Calculated results with some random noise added

approximate HSE06 gives a H–vacancy defect pair (H_i–V_Te) in zincblende CdTe a binding energy (positive if they attract) (v_Te(+2) + H_i(+1) → v_Te–H_i(+3)) of -0.7 eV. approximate HSE06 gives Al on Hf's site next to N on O's site in HfO2 (Pca21) a binding energy (positive if they attract) (Al_Hf(-1) + N_O(-1) → Al_Hf–N_O(-2)) of -0.57 eV. approximate HSE06 gives a F–B defect pair (F_i–B_C) in 4H-SiC (P63mc) a binding energy (positive if they attract) (B_C(-1) + F_i(+1) → B_C–F_i(0)) of 2.07 eV. approximate HSE06 gives an O–As defect pair (O_i–As_Si) in α-quartz SiO2 (remark: the host may rearrange around As_Si–O_i(-3); As_Si–O_i(-3) may not be converged) a binding energy (positive if they attract) (As_Si(-1) + O_i(-2) → As_Si–O_i(-3)) of -0.7 eV. approximate HSE06 gives a Te-vacancy complex (V_Si–Te_Si) in Si-I a binding energy (positive if they attract) (between neutral defects) of 3.13 eV. approximate HSE06 predicts that a F–C defect pair (F_N–C_N) in wurtzite GaN has a binding energy (positive if they attract) (C_N(0) + F_N(+2) → C_N–F_N(+2)) of 0.18 eV. approximate HSE06 gives Be on Al's site next to Ga on Al's site in wurtzite AlN (P63mc) a binding energy (positive if they attract) (Be_Al(-1) + Ga_Al(0) → Be_Al–Ga_Al(-1)) of -0.07 eV. approximate HSE06 predicts that a S–Al defect pair (S_C–Al_C) in cubic C (Fd-3m) has a binding energy (positive if they attract) (Al_C(-1) + S_C(+1) → Al_C–S_C(0)) of 1.25 eV. approximate HSE06 predicts that Cl on O's site next to S on O's site in beta-Ga2O3 (C2/m) has a binding energy (positive if they attract) (Cl_O(+1) + S_O(0) → Cl_O–S_O(+1)) of 0.31 eV. approximate HSE06 gives a Ga–Ga defect pair (Ga_Mg–Ga_Mg) in cubic MgO (Fm-3m) a binding energy (positive if they attract) (Ga_Mg(+1) + Ga_Mg(+1) → Ga_Mg–Ga_Mg(+2)) of -0.59 eV. approximate HSE06 predicts that a Hf–C defect pair (Hf_Al–C_O) in sapphire (Al2O3) has a binding energy (positive if they attract) (between neutral defects) of 4.46 eV. approximate HSE06 predicts that a vacancy–F defect pair (V_Si–F_O) in sinoite (Si2N2O) (remark: the host may rearrange around F_O–v_Si(+1); v_Si can rearrange into a lower defect) has a binding energy (positive if they attract) (F_O(+1) + v_Si(0) → F_O–v_Si(+1)) of 3.73 eV. approximate HSE06 gives F on O's site next to a vacancy of La in rhombohedral LaAlO3 (R-3c) a binding energy (positive if they attract) (F_O(+1) + v_La(-3) → F_O–v_La(-2)) of 0.91 eV. approximate HSE06 gives an O–P defect pair (O_i–P_Si) in beta-Si3N4 a binding energy (positive if they attract) (P_Si(+1) + O_i(-1) → P_Si–O_i(0)) of 1.36 eV. approximate HSE06 gives a H–B defect pair (H_i–B_N) in hexagonal BN a binding energy (positive if they attract) (B_N(0) + H_i(+1) → B_N–H_i(+1)) of 0.12 eV. approximate HSE06 predicts that a Sb–P defect pair (Sb_Ge–P_Ge) in Ge-I has a binding energy (positive if they attract) (Fermi level at the valence band's top) of 0.13 eV.